| compound | symmetry | case | functional | remark | result |
|---|---|---|---|---|---|
| Ir(111) on a diamond-type C(001) substrate | - | - | ML-r²SCAN+rVV10 | this method failed a lab check | W$_{sep}$ 4.05 J/m² |
| InLaO$_{3}$ | P$\bar{6}$ | - | ML-r²SCAN | - | high-frequency dielectric constant ε$_{∞}$ 4.36 |
| K2PaF7 | C2/c | (10-1) surface, from the bulk band edges | ML-HSE06 | - | ionization energy 9.55 eV |
| melt-quenched amorphous Mg-Si-O-N (cation ratio Mg:Si = 54:46, N/(N+O) = 0.4) | - | - | ML-r²SCAN | a learned potential made the glass | per-atom formation energy -2.15 eV/atom |
| Sr$_{3}$AlP$_{3}$ | Cmce | iron substitutional on strontium | ML-DD-RSH-CAM | further charges may be stable | (0/-) defect level above the top of the valence band 1.72 eV |
| Sc$_{2}$TiB$_{6}$ | P6/mmm | - | ML-r²SCAN | - | enthalpy of formation -0.95 eV/atom |
| KZr$_{2}$N$_{3}$ | P$\bar{3}$m1 | - | ML-r²SCAN | - | low-frequency dielectric constant 36.0 |
| Ca$_{2}$HfO$_{4}$ | Pbam | calcium vacancy diffusion, ion charge: 2, path: the easiest | ML-r²SCAN on a learned potential's paths | - | E$_{m}$ 0.75 eV |
| amorphous Si44Mg42La9Ti5 oxide | - | - | ML-HSE06 | a learned potential made the glass | predicted bandgap energy with band tails included 4.90 eV |
| W$_{7}$H$_{7}$IO | Pca2$_{1}$ | - | ML-r²SCAN+rVV10 | - | average electron effective mass 2.20 m₀ |
| LaAs | P6$_{3}$/mmc | lanthanum vacancy diffusion, path: the easiest | ML-r²SCAN on a learned potential's paths | - | E$_{m}$ 1.75 eV |
| NaCrHfS$_{4}$ | P2/m | diffusion of interstitial sulfur, path: the easiest | ML-HSE06 on a learned potential's paths | - | E$_{m}$ 0.66 eV |
| melt-quenched amorphous Si-Al-O-N (cation ratio Si:Al = 58:42, N/(N+O) = 0.4) | - | - | ML-HSE06 | a learned potential made the glass | predicted bandgap energy with band tails included 4.42 eV |
| Na$_{2}$AcYTe$_{4}$ | P2/m | - | ML-HSE06 | - | predicted bandgap energy 1.98 eV |
| Mg$_{14}$CoVO$_{16}$ | Pmmm | (014) slab, from the bulk band edges | ML-HSE06 | - | ionization energy 3.35 eV |
| crystalline Ti$_{3}$AlN$_{4}$ gate on a-ZrO$_{2}$ | - | - | ML-r²SCAN | a learned potential made the glass | work of separation W$_{sep}$ without relaxation 2.24 J/m² |